Ca₂SbCrO₆ (Cmc2₁, #36) / ML-r2SCAN+U (remark: without LO-TO splitting) / maximum zone-center phonon frequency (no LO-TO splitting): 769 cm-1
Ba₄GeSe₂ (I4̄2d, #122) / ML-r2SCAN+U (remark: without LO-TO splitting) / maximum zone-center phonon frequency (no LO-TO splitting): 144 cm-1
Rb2MoF7 (Pmn21) / ML-r2SCAN+U (remark: without LO-TO splitting) / maximum zone-center phonon frequency (no LO-TO splitting): 664 cm-1
RbH₂Cl (Pmmn, #59) / ML-r2SCAN+rVV10 (remark: without LO-TO splitting) / maximum zone-center phonon frequency (no LO-TO splitting): 2513 cm-1
In₄CaSe₇ (Pc, #7) / ML-HSEsol (remark: without LO-TO splitting) / maximum zone-center phonon frequency (no LO-TO splitting): 263 cm-1
Pt₄Cu₄La₁₆PbBa₇O₄₀ (P1, #1) / ML-r2SCAN+U (remark: without LO-TO splitting) / maximum zone-center phonon frequency (no LO-TO splitting): 658 cm-1
Sn₂Zn₂TeSeO₁₂ (P4mm, #99) / ML-r2SCANh (remark: without LO-TO splitting) / maximum zone-center phonon frequency (no LO-TO splitting): 834 cm-1
NaLiMg2Al(AsO4)3 (Iba2) / ML-DFT-r2SCAN (remark: without LO-TO splitting) / maximum zone-center phonon frequency (no LO-TO splitting): 941 cm-1
In₂HgNa₂I₆ (P1̄, #2) / ML-r2SCAN+rVV10 (remark: without LO-TO splitting) / maximum zone-center phonon frequency (no LO-TO splitting): 181 cm-1
Sr2PtTiS6 (P21/c) / ML-DFT-r2SCAN (remark: without LO-TO splitting) / maximum zone-center phonon frequency (no LO-TO splitting): 401 cm-1
SRO (SrRuO₃) (R3̄m, #166) / ML-PBEsol+U (remark: without LO-TO splitting) / maximum zone-center phonon frequency (no LO-TO splitting): 682 cm-1
Cr₄InAgS₈ (F4̄3m, #216) / ML-r2SCAN+rVV10 (remark: without LO-TO splitting) / maximum zone-center phonon frequency (no LO-TO splitting): 390 cm-1
cerium arsenate (CeAsO₄) (P6₂22, #180) / ML-r2SCAN+U (remark: without LO-TO splitting) / maximum zone-center phonon frequency (no LO-TO splitting): 885 cm-1
ReWCaKO₈ (I4₁/a, #88) / ML-DFT-r2SCAN (remark: without LO-TO splitting) / maximum zone-center phonon frequency (no LO-TO splitting): 997 cm-1
ordered Mg₀.₆Zn₀.₄O (Pm, #6) / ML-DFT-r2SCAN (remark: without LO-TO splitting) / maximum zone-center phonon frequency (no LO-TO splitting): 609 cm-1
NiSc2IrO6 (P21/c) / ML-DFT-r2SCAN (remark: without LO-TO splitting) / maximum zone-center phonon frequency (no LO-TO splitting): 679 cm-1
GaCsTe₃ (P2₁/c, #14) / ML-DFT-r2SCAN (remark: without LO-TO splitting) / maximum zone-center phonon frequency (no LO-TO splitting): 237 cm-1
Pd₇Tl₂Zr₃CaO₂₂ (P1̄, #2) / ML-DFT-r2SCAN (remark: without LO-TO splitting) / maximum zone-center phonon frequency (no LO-TO splitting): 720 cm-1
NaMg₂(CO₃)₂(OH)·H₂O (P1̄, #2) / ML-r2SCAN+rVV10 (remark: without LO-TO splitting) / maximum zone-center phonon frequency (no LO-TO splitting): 3775 cm-1
Sr₃N₂H₄ (C2/m, #12) / ML-DFT-r2SCAN (remark: without LO-TO splitting) / maximum zone-center phonon frequency (no LO-TO splitting): 2917 cm-1
CoFeO₃ (C2/c, #15) / ML-r2SCAN+U (remark: without LO-TO splitting) / maximum zone-center phonon frequency (no LO-TO splitting): 694 cm-1
PdCu₃F₆ (P2₁/c, #14) / ML-DFT-r2SCAN (remark: without LO-TO splitting) / maximum zone-center phonon frequency (no LO-TO splitting): 495 cm-1
ScLuBa₂H₂SO₃ (P3₁21, #152) / ML-r2SCANh (remark: without LO-TO splitting) / maximum zone-center phonon frequency (no LO-TO splitting): 1234 cm-1
Cd2V2O7 (Ima2) / ML-DFT-r2SCAN (remark: without LO-TO splitting) / maximum zone-center phonon frequency (no LO-TO splitting): 909 cm-1